Properties predicted by machine learning for materials that may not exist (not first-principles results):

When HfInAg3O5 in P4mm, No. 99 is calculated with ML-r²SCAN, the estimated E_gap is 0.46 eV.

When Ge vacancy in ThZr2GeO8 in Cm is calculated with ML-r2SCAN with HSE06 band edges (remark: further charges may be stable), the charge-state transition level (1+/0) referenced to the VBM is 1.59 eV.

We ran ML-r²SCAN on the (110) surface plane of CaLaNi4B2Pt4 in P422, No. 89 and found that its hydrogen adsorption energy calculated with the r²SCAN functional is -0.85 eV.

When the amorphous SiO2–ZrPt interface is calculated with ML-r²SCAN (remark: a learned potential made the glass; this method failed a lab check), the gate electrode EWF is 3.73 eV.

We ran ML-r²SCAN on NaAgSnS3 in P2/m and found that its electron effective mass is 0.35 m0.

We ran ML-r2SCAN+rVV10 with HSE06 band edges on a substitutional O impurity at the As site (O(As)) in Al2CaSr2As4 in C2/m, No. 12 (remark: further charges may be stable) and found that its charge-state transition level (0/1-) referenced to the VBM is 1.01 eV.

When BaMgLi4O4 in I-42m, No. 121 is calculated with ML-r²SCAN, the estimated E_gap is 4.47 eV.

When Hf17.2Al9.5Sc5.9La4O63.4 glass is calculated with ML-r2SCAN+rVV10 (remark: a learned potential made the glass), the modulus of elasticity is 135 GPa.